At the ML-DFT (r2SCAN) level, amorphous HfO₂ covered by CoSc (remark: a learned potential made the glass; this method failed a lab check) shows an effective work function of 3.42 eV.
At the ML-DFT (r2SCAN) level, Sr3Si on amorphous Al2O3 (remark: a learned potential made the glass; this method failed a lab check) shows an effective work function of 3.20 eV.